Learned estimates of DFT results for possibly hypothetical materials (not calculations).

| Compound | Functional | Remark | Formation energy [eV per atom] |
|---|---|---|---|
| amorphous Si67Sn33 oxide | ML-r2SCAN+rVV10 | a learned potential made the glass | -2.50 |
| non-crystalline HfO₂-doped SnO₂ (2 mol% HfO₂) | ML-r2SCAN+rVV10 | a learned potential made the glass | -1.76 |
| non-crystalline Lu₂O₃-B₂O₃-TiO₂ (molar ratio 60.2:34:5.8) | ML-r2SCAN+rVV10 | a learned potential made the glass | -3.37 |
| non-crystalline Nb₅₄P₄₀Te₆ | ML-DFT (r2SCAN) | a learned potential made the glass | -0.60 |
| non-crystalline SiO₂-ZnO-SnO₂ (molar ratio 46:40:14) | ML-r2SCAN+rVV10 | a learned potential made the glass | -2.32 |
| non-crystalline Si₇₄Co₁₉O₇ (2.517 g/cc) | ML-r2SCAN+rVV10 | a learned potential made the glass | -0.15 |
| amorphous La74Y26 oxide | ML-r2SCAN+rVV10 | a learned potential made the glass | -3.69 |
| non-crystalline Te₈₅Sn₈Sb₇ | ML-r2SCAN+rVV10 | a learned potential made the glass | 0.06 |